CdGa2S4 (space group I-4)
functional: ML-r²SCAN
average electron effective mass: 0.243 m0

Hf3Zr6Mg (space group P21/m)
functional: ML-r²SCAN
plasma frequency: 2.14 eV

Ti2Pd3 on Si(110), with segregated Se
functional: ML-r²SCAN
specific interface energy γi: -0.02 J m-2

amorphous SiBOx (Si:B = 56:44)
functional: ML-r²SCAN+rVV10
remark: a learned potential made the glass
ΔE_form: -2.79 eV atom⁻¹

Zn0.8125Mg0.1875Se0.4375Te0.5625/ZnSe0.5625S0.4375 interface (substrate: Zn0.625Cd0.375Se(001))
functional: ML-HSE06+SOC
remark: this method failed a lab check
valence band lineup (first layer measured from the second layer): 0.64 eV

amorphous Co–Hf–W (76 at.% Co, 14 at.% Hf and 10 at.% W)
functional: ML-r²SCAN
remark: a learned potential made the glass
ΔE_form: 0.07 eV atom⁻¹

Cr3Ir on amorphous ZrO2
functional: ML-r²SCAN
remark: a learned potential made the glass
unrelaxed W_sep: 3.12 J m-2

amorphous As–Sb–Te (61 at.% As, 9 at.% Sb and 30 at.% Te)
functional: ML-r²SCAN with HSE06's shift
remark: a learned potential made the glass; this method failed a lab check
predicted Tauc gap: 0.59 eV

La3Y2Si5 (space group P63/mmc)
functional: ML-PBEsol
room-temperature resistivity: 97 μΩ cm

ThTi6N2 (space group I4/mmm), (103) surface
functional: ML-LDA
vacuum work function: 3.68 eV

CH6N6O (space group P21/c), (010) facet
functional: ML-r²SCAN
surface energy: 0.16 J m-2

Cu2CdGeS4 (space group Pmn21), neutral Cd vacancy, Cd-rich
functional: ML-r²SCAN
E_f: 1.94 eV

Sc6IrSe5 (space group C2/m)
functional: ML-r²SCAN
formation enthalpy: -1.71 eV atom⁻¹

RhNi (space group P63/mmc), rhodium diffusion via vacancies, path: the easiest
functional: ML-r²SCAN on a learned potential's paths
diffusion energy barrier: 1.59 eV

amorphous B-Si-O-N (cation ratio B:Si = 52:48, N/(N+O) = 0.13)
functional: ML-r²SCAN+rVV10
remark: a learned potential made the glass
ΔE_form: -2.47 eV atom⁻¹

Sc6Ru5Pt (space group Immm)
functional: ML-r²SCAN
plasma frequency: 6.05 eV

GdB2 in contact with ZnO(0001)
functional: ML-r²SCAN
specific interface energy γi: -5.16 J m-2

amorphous ZnSnInMgOx (Zn:Sn:In:Mg = 43:24:17:16)
functional: ML-r²SCAN+rVV10
remark: a learned potential made the glass
ΔE_form: -1.85 eV atom⁻¹

La2Ti2ZrO9 (space group C2/m), Al on Zr's site
functional: ML-r²SCAN with HSE06 band edges
remark: further charges may be stable
(0/1−) thermodynamic transition level above the valence band edge: 0.94 eV

MnCuGa (space group P4/nmm), (111) facet
functional: ML-r²SCAN
vacuum work function: 4.37 eV

PtSe8O4F12 (space group P21/c)
functional: ML-r²SCAN
ε∞ (r2SCAN): 3.41

Tl2CdBr2F2 (space group I4/mmm)
functional: ML-r²SCAN
hole effective mass: 1.21 m0

Mo (space group Im-3m), dilute Se solute
functional: ML-r²SCAN
solution energy referenced to the solute's elemental chemical potential: 1.50 eV

CsMg(NO2)3 (space group R3)
functional: ML-r²SCAN
hole effective mass: 4.9 m0

InSb3Se6 (space group P21/m)
functional: ML-r²SCAN and r²SCAN+rVV10
high-frequency dielectric constant: 12.1

P21/c Bi2O3(010)/R-3 Zn2SiO4(21-31) heterointerface, coincidence cell 2
functional: ML-r²SCAN+rVV10 with HSE06 band edges
valence band lineup (film measured from the substrate): 1.45 eV

R-3m Bi2Se3(0001)/Pnma Ca2GeO4(100)
functional: ML-r²SCAN+rVV10
remark: this method failed a lab check
interfacial work of separation: 0.32 J m-2

Sc2Ta4Ga11C4 (space group P-4m2)
functional: ML-r²SCAN
plasma frequency: 3.48 eV

Pt3Sn(111)/monolayer ZrNCl junction
functional: ML-r²SCAN+rVV10 with HSE06 band edges
remark: this method failed a lab check
electron Schottky barrier: 0.40 eV

Ta2VRu (space group Fm-3m), (110) facet
functional: ML-r²SCAN
surface energy: 2.80 J m-2

amorphous Sc63Y27Si10 oxide
functional: an ML model of a learned potential
specific mass: 4.12 g/cc

SrF2 (space group P4/nnc)
functional: ML-r²SCAN
ε∞ (r2SCAN): 2.20